Estimated by a model fitted to DFT

trigonal Pd3P2S8(0001)/trigonal CaO2H2(0001) interface / estimated r2SCAN+rVV10 / work of separation W_sep: 0.1 J/m^2
hexagonal Sr(0001)/trigonal MgCl2(0001) interface / estimated r2SCAN+rVV10 (remark: this method failed a lab check: work of separation) / work of separation W_sep: 0.2 J/m^2
R-3m HgIn(10-14) on Ima2 Sr2In2O5(100) / estimated r2SCAN+rVV10 (remark: this method failed a lab check: work of separation) / work of separation W_sep: 2 J/m^2
cubic LuRh2(111)/cubic BeSe(110) interface / estimated r2SCAN+rVV10 (remark: this method failed a lab check: work of separation) / work of separation W_sep: 1.6 J/m^2
monoclinic Pd7Se2(001)/cubic LuRh2(110) interface / estimated r2SCAN+rVV10 / work of separation W_sep: 3.4 J/m^2
hexagonal Pt2Si3(0001)/tetragonal FeF2(001) interface / estimated r2SCAN+rVV10 (remark: this method failed a lab check: work of separation) / work of separation W_sep: 1.5 J/m^2
orthorhombic BeSiN2(010)/rhombohedral La2GeI2(0001) interface / estimated r2SCAN+rVV10 / work of separation W_sep: 0.3 J/m^2
tetragonal VNi3(112)/monoclinic In2Ge2O7(010) interface / estimated r2SCAN+rVV10 (remark: this method failed a lab check: work of separation) / work of separation W_sep: 2.5 J/m^2
hexagonal WC(10-11)/rhombohedral PdCoO2(01-15) interface / estimated r2SCAN+rVV10 / work of separation W_sep: 3.5 J/m^2
B2 YAg(110)/monoclinic Pd5B2(100) interface / estimated r2SCAN+rVV10 / work of separation W_sep: 3.6 J/m^2
bcc Na(110)/orthorhombic Ag2SO4(011) interface / estimated r2SCAN+rVV10 (remark: this method failed a lab check: work of separation) / work of separation W_sep: 1.6 J/m^2
cubic ScAl3(110)/half-Heusler ThNiSn(110) interface / estimated r2SCAN+rVV10 (remark: this method failed a lab check: work of separation) / work of separation W_sep: 2 J/m^2
tetragonal MnIr(101)/tetragonal HgCdTe2(100) [zincblende (110)] interface / estimated r2SCAN+rVV10 (remark: this method failed a lab check: work of separation) / work of separation W_sep: 1.6 J/m^2
cubic YB6(110)/orthorhombic ZrGe2(021) interface / estimated r2SCAN+rVV10 / work of separation W_sep: 2.1 J/m^2
Li(110) on Si-ended Ti3SiC2(0001) (312 MAX structure) / estimated r2SCAN+rVV10 (remark: this method has passed no lab check, and failed one on pairs that react) / work of separation W_sep: 2.4 J/m^2
Ca(001) on ZnO(11−20) (wurtzite structure) / estimated r2SCAN+rVV10 (remark: this method failed a lab check: a work of adhesion's change between two substrates) / work of separation W_sep: 1.8 J/m^2
rhombohedral LaAlO3(10-14)/cubic CuI(110) interface / estimated r2SCAN+rVV10 / work of separation W_sep: 0.6 J/m^2
Fm-3m ZrB12(100) on Fd-3m LuRh2(100) / estimated r2SCAN+rVV10 / work of separation W_sep: 4.5 J/m^2
stannite Ag2ZnSnS4(001)/kesterite Cu2ZnSnS4(001) interface / estimated r2SCAN+rVV10 / work of separation W_sep: 1.2 J/m^2
orthorhombic YGe(111)/tetragonal TiAlN2(001) [rock salt (100)] interface / estimated r2SCAN+rVV10 / work of separation W_sep: 1.6 J/m^2
N-terminated Ta2N(0001)/Al(111) interface / estimated r2SCAN+rVV10 (remark: this method has passed no lab check, and failed one on pairs that react) / work of separation W_sep: 2.1 J/m^2
cubic ScAl3(111)/orthorhombic LaRh(001) interface / estimated r2SCAN+rVV10 / work of separation W_sep: 2.3 J/m^2
cubic Fe4N(100)/hexagonal MgTe(11-20) interface / estimated r2SCAN+rVV10 (remark: this method failed a lab check: work of separation) / work of separation W_sep: 1.3 J/m^2
Pm-3m SrMg(100) on P3121 BaZnO2(01-12) / estimated r2SCAN+rVV10 (remark: this method failed a lab check: work of separation) / work of separation W_sep: 1.2 J/m^2